Surrogate-model predictions

{"compound": "alpha-Al2O3", "space_group": "R-3c", "system": "C on Al's site next to S on O's site", "method": "ML-HSE", "remark": "shallow levels aren't counted", "transition level above valence band (0/-1) [eV]": 5.07}
{"compound": "monoclinic zirconia", "space_group": "P2_1/c", "system": "defect pair of I substituting for O and Sn substituting for Zr", "method": "ML-predicted HSE", "remark": "shallow levels aren't counted", "transition level above valence band (+4/+3) [eV]": 0.07}
{"compound": "bixbyite In2O3", "space_group": "Ia-3", "system": "K on In's site next to interstitial H", "method": "ML-predicted HSE", "remark": "shallow levels aren't counted", "transition level above valence band (0/-1) [eV]": 0.73}
{"compound": "m-hafnium oxide", "system": "defect pair of Cd substituting for Hf and W substituting for Hf", "method": "ML-estimated HSE", "remark": "shallow levels aren't counted", "transition level above valence band (-1/-2) [eV]": 4}